Estimated by a model fitted to DFT

With ML-estimated HSE06, we obtain for a vacancy on the Hf site next to a Ni interstitial in polar orthorhombic HfO2 a binding energy when E_F lies at the conduction band's bottom of 0.3 eV.
With surrogate HSE06, we obtain for Be on Zr's site next to In on Zr's site in monoclinic ZrO2 a pair binding energy (Be_Zr(+1) + In_Zr(-1) → Be_Zr–In_Zr(0)) of 1.02 eV.
With ML-estimated HSE06, we obtain for an extra Ni atom between lattice sites paired with the O interstitial at nearest-neighbour distance in 4H-SiC a defect-pair binding energy for Ni_i(+1) + O_i(0) → Ni_i–O_i(+1) of 1.15 eV.
With ML-predicted r2SCAN, we obtain for vacancy-mediated Y_Be (V_Be partner) in charge state -1 in wurtzite BeO a diffusion barrier of 2.56 eV.
With surrogate r2SCAN, we obtain for vacancy-assisted Se on N sites (with V_N) in charge state +2 in AlN (wurtzite) a long-range migration barrier of 4.79 eV.
Calculations on mobile interstitial Ni in charge state +1 in α-Al2O3 with surrogate r2SCAN yield a migration enthalpy of 2.08 eV.
With surrogate HSE06, we obtain for the Al_Zn-N_O complex in wurtzite ZnO (P63mc) a pair binding energy (Al_Zn(+1) + N_O(-1) → Al_Zn–N_O(0)) of 0.85 eV.
Calculations on the B_C-Ru_C complex in diamond with ML-predicted HSE06 yield a binding energy (attraction positive) for B_C(-1) + Ru_C(+1) → B_C–Ru_C(0) of 1.56 eV.
Calculations on a pair made of tin-site magnesium and vanadium at an interstitial site in rutile tin dioxide (No. 136) with ML-estimated HSE06 yield an association energy for E_F at the VBM (positive means attraction) of 1.4 eV.
With ML-HSE06, we obtain for a vacancy left by a missing O atom immediately neighbouring one Ga atom in an interstitial position in β-Ga2O3 (remark: shallow levels aren't counted) a ε(+3/+1) measured down from the conduction band edge of 0.62 eV.
Calculations on the N_Te-P_Te pair in cubic ZnTe with ML-HSE06 yield a binding energy (Fermi level at mid-gap) of -0.23 eV.
Calculations on the In_Zn-N_i pair in zinc-blende ZnS with ML-predicted HSE06 yield a fixed-charge binding energy (q = +1) of 0.18 eV.
Calculations on Re_Ta bound to a nearest-neighbour Ta vacancy in TaC (Fm-3m) (rock-salt) with ML-estimated r2SCAN yield a kinetic barrier to long-range diffusion of 4.85 eV.
With estimated r2SCAN, we obtain for Cl_As–V_As pair [+3] in GaAs (F-43m) (zinc-blende) a long-range migration barrier of 2.36 eV.
With estimated HSE06, we obtain for a nearest-neighbor pair of a vacant In site and a Ge atom occupying an In site in cubic InP (F-43m) (remark: shallow levels aren't counted) a depth of the 0/-1 level below the CBM of 0.92 eV.
Calculations on Ga on interstitial sites with charge -1 in SiO2 (α-quartz) with surrogate HSE06 yield a migration barrier of 0.8 eV.
Calculations on the 1NN complex of Sn occupying one Si site with Ga on the Si sublattice in zircon-type ZrSiO4 with ML-estimated HSE06 (remark: shallow levels aren't counted) yield a transition level above valence band (-1/-3) of 6 eV.
Calculations on the Se_O-Na_i complex in rhombohedral LaAlO3 with ML-estimated HSE06 yield a binding energy (attraction positive) for Se_O(+4) + Na_i(+1) → Se_O–Na_i(+5) of -0.26 eV.
Calculations on a nearest-neighbor pair of interstitial hydrogen and hafnium in place of one calcium atom in fluorite CaF2 with ML-estimated HSE06 (remark: shallow levels aren't counted) yield a transition level above valence band (+3/+1) of 4.57 eV.
With estimated HSE06, we obtain for Cl on O's site next to Si on O's site in hexagonal La2O3 (remark: shallow levels aren't counted) a transition level for +3/+1 relative to the VBM of 2.76 eV.
With surrogate HSE06, we obtain for the Al_Ge-In_Ge complex in germanium an energy lowering upon pairing, Al_Ge(-1) + In_Ge(-1) + 2 h⁺ → Al_Ge–In_Ge(0) of -0.12 eV.
With ML-HSE06, we obtain for Fe migration by the interstitial mechanism in LiTaO3 (R3c) (rhombohedral, charge +3) a rate-limiting migration barrier of 1.93 eV.
With ML-predicted HSE06, we obtain for an interstitial Na atom and one Fe atom in an interstitial position on neighbouring sites in rutile GeO2 a binding energy of the neutral pair of 0.32 eV.
With ML-HSE06, we obtain for Bi_i [-1] in HfZrO4 (ordered ferroelectric) an activation energy for migration of 1.08 eV.
Calculations on substitutional Mg on the Si site next to the Sn_Si substitutional defect in silicon with surrogate HSE06 (remark: shallow levels aren't counted) yield a transition level above valence band (-1/-2) of 0.93 eV.
With estimated HSE06, we obtain for Be on Ga's site next to N on O's site in InGaZnO4 (P2/m) (an ordered alloy) a binding energy (attraction positive) for Be_Ga(0) + N_O(+4) → Be_Ga–N_O(+4) of 2.71 eV.
Calculations on interstitial P diffusion in HfSiO4 (I41/amd) (zircon-type, charge +1) with ML-r2SCAN yield an energy barrier for diffusion (excluding formation) of 1.11 eV.
Calculations on Cu in interstitial configuration, q = +2 in orthorhombic YF3 with ML-HSE06 yield a rate-limiting migration barrier of 1.53 eV.
Calculations on cobalt migration by the interstitial mechanism in TiO2 (I41/amd) (anatase, charge +2) with ML-predicted HSE06 yield a migration barrier of 0.85 eV.
Calculations on the nearest-neighbour configuration of substitutional Y on the Mg site and Ga on the Mg sublattice in rock-salt MgO with ML-estimated HSE06 yield a binding energy (positive if they attract) (Fermi level at mid-gap) of -0.37 eV.
Calculations on Ge on interstitial sites, q = +2 in SrTiO3 (I4/mcm) (tetragonal) with ML-HSE06 yield a migration barrier of 0.87 eV.
With estimated HSE06, we obtain for the Mn_i-Ni_i pair in 2H-WS2 a binding energy (positive if they attract) (Mn_i(+2) + Ni_i(0) → Mn_i–Ni_i(+2)) of 0.14 eV.